Learned estimates of DFT results (not calculations)

At the ML-DFT-r2SCAN level, Ti8FeNi3 (P4/mmm) shows a reflectance (650 nm) of 59.6 %. According to ML-DFT-r2SCAN, CaYMgCrNi4 (I-4m2) has a reflectance (650 nm) of 60.1 %. According to ML-DFT-r2SCAN, InIr4Ga3 (P4/mmm) has a reflectance (650 nm) of 49.1 %. At the ML-DFT-r2SCAN level, Zn3P4 (R-3m) shows a reflectance (650 nm) of 37.8 %. At the ML-DFT-r2SCAN level, Ca3Pd2Ga9 (Immm) shows a reflectance (650 nm) of 60.9 %. According to ML-DFT-r2SCAN, Y4Ni3AgRh2 (I4mm) has a reflectance (650 nm) of 56.4 %. At the ML-DFT-r2SCAN level, CoVRu2 (P4/mmm) shows a reflectance (650 nm) of 68.8 %. According to ML-r2SCAN+rVV10, La2In2Se (R-3m) has a reflectance (650 nm) of 49.7 %. According to ML-r2SCAN+rVV10, InHf2Te4 (C2/m) has a reflectance (650 nm) of 37.7 %. According to ML-DFT-r2SCAN, Zn2NbSn (Fm-3m) has a reflectance (650 nm) of 47.2 %. At the ML-DFT-r2SCAN level, Tm3Ca2Ge3 (Cmcm) shows a reflectance (650 nm) of 46.1 %. At the ML-DFT-r2SCAN level, AuIn6Ga2 (Amm2) shows a reflectance (650 nm) of 84.6 %.